Machine-learning estimates, not calculations

crystal, theory, remark, work of separation [J/m²]
Fm-3m La(111) on I-4 Ni3P(110), estimated r2SCAN+rVV10, -, 2.91
SrHfO3(001) (Pnma) covered by YGe(001) (Cmcm), estimated r2SCAN+rVV10, this method failed a lab check: work of separation, 1.45
CuRhO2(10-11) (R-3m) covered by CuFeO2(01-12) (R-3m), estimated r2SCAN+rVV10, -, 2.2
SrZrN2(10-14) (R-3m) covered by HfH2(101) (I4/mmm), estimated r2SCAN+rVV10, this method failed a lab check: work of separation, 1.15
SrF2(110) (Fm-3m) covered by Ti2AlN(0001) (P63/mmc), estimated r2SCAN+rVV10, this method failed a lab check: work of separation, 0.62
ThSe(100) (Fm-3m) covered by Dy(10-10) (P63/mmc), estimated r2SCAN+rVV10, -, 1.36
PdCoO2(0001) (R-3m) covered by Nb5Te4(110) (I4/m), estimated r2SCAN+rVV10, -, 2.86
I4/mmm Bi2O2Te(103) on P4/nmm LaOF(100), estimated r2SCAN+rVV10, -, 0.7
I41md NbP(001) on Pmmn CuTe(001), estimated r2SCAN+rVV10, -, 2.21
Ar(111) (Fm-3m) covered by BiI3(0001) (R-3), estimated r2SCAN+rVV10, -, 0.12
ScB12(100) (Fm-3m) covered by NiGe(001) (Pnma), estimated r2SCAN+rVV10, -, 2.48
P6222 NbGe2(10-11) on P6/mmm YCu5(11-21), estimated r2SCAN+rVV10, -, 2.92